# Predictions of a model fitted to DFT for possibly hypothetical materials

As8 B1 In7 [F-43m], hydrogen at an interstitial site (H<sub>i</sub>), at the chemical potential limit most favorable to the defect by ML-r²SCAN+rVV10 with HSE06 band edges (remark: further charges may be stable) -> defect formation energy with E<sub>F</sub> halfway between the VBM and CBM 1.14 eV
Fm-3m TiN(100) on P-31m BaSb2O6(10-12) by ML-r²SCAN+rVV10 (remark: this method failed a lab check) -> work of separation per unit area 1.91 J m-2
amorphous Al95Y5 oxynitride with 39% N by ML-r²SCAN+rVV10 (remark: a learned potential made the glass) -> Young modulus 185 GPa
Pt(111) on MgTiO3(10−14) (ilmenite structure) by ML-r²SCAN+rVV10 with HSE06 band edges -> φ<sub>Bn</sub> 1.90 eV
glassy Hf<sub>0.91</sub>Sc<sub>0.06</sub>Ta<sub>0.03</sub>O<sub>1.985</sub> by ML-r2SCAN (remark: a learned potential made the glass) -> low-frequency dielectric constant 19.4
Al1 Nb6 Tc1 [Pm-3], (312) slab by ML-r2SCAN -> work function φ 3.85 eV
C8 Nb6 V3 [P-31m], (11-22) slab by an ML model of the study of adsorption in HSE06 (starting from r²SCAN's structures) -> N adsorption energy (HSE06) -1.04 eV
Se2 Te1 [R-3m], selenium-site bromine (Br<sub>Se</sub>), at the chemical potential limit most favorable to the defect by ML-r²SCAN+rVV10 with HSE06 band edges (remark: further charges may be stable) -> defect formation energy with E<sub>F</sub> halfway between the VBM and CBM 0.33 eV
F6 Hg3 Se2 Si1 [C2/m] by ML-r²SCAN+rVV10 -> hole eff. mass 1.97 m_e
N8 Y4 Zr3 [P4<sub>1</sub>32] by ML-r2SCAN -> E<sub>form</sub> -1.86 eV/atom
SrB2SeO3 [P32] by ML-r²SCAN+U, with HSE06's ε∞ -> static ε<sub>r</sub> 8.3
SrSn5 [Cmmm] by ML-r2SCAN -> G 15.5 GPa
Mg7 S4 Se10 Zn7 [P-1] by ML-r2SCAN -> bulk modulus 58 GPa
Ge1 Se1 Ti1 [Immm], neutral titanium vacancy (V<sub>Ti</sub>), Ti-rich by ML-r2SCAN -> E<sub>form</sub> 2.87 eV
GaAl3N4 [Pmn21], Ge on Ga's site by ML-r²SCAN with HSE06 band edges (remark: further charges may be stable) -> (1+/0) CTL above the VBM 4.50 eV
Al2 Ni13 Te5 [I4/m] by ML-HSE06 -> estimated electronic band gap 0.00 eV
Ir1 Mn3 Te8 [R-3m] by ML-r²SCAN+rVV10 -> bulk modulus 33.6 GPa
Nb in the W matrix (T = 500 K) by ML-r2SCAN -> ΔG<sub>seg</sub> at grain boundaries -0.36 eV
glassy Si<sub>0.73</sub>Mg<sub>0.14</sub>Y<sub>0.13</sub>O<sub>x</sub>N<sub>y</sub> (N/(N+O) = 0.36) by ML-r2SCAN (remark: a learned potential made the glass) -> formation energy E<sub>f</sub> -2.29 eV/atom
CdSe(0001) contacted by Cu<sub>3</sub>Se<sub>2</sub> by ML-r²SCAN with HSE06 band edges (remark: this method failed a lab check) -> φ<sub>Bn</sub> 0.17 eV
Au3Cu on In2AsP(110) by ML-r2SCAN -> interface energy 0.51 J m-2
glassy Fe<sub>9</sub>La<sub>18</sub>N<sub>73</sub> by ML-r2SCAN (remark: a learned potential made the glass; the modulus is about 15% above a fully relaxed glass's) -> Young modulus 62 GPa
In1 O1 Y4 Zn1 [Cmcm] by ML-r2SCAN -> G 39.1 GPa
Cd1 K2 O12 P4 [I-4] by ML-r2SCAN -> m<sub>e</sub>* 0.57 m_e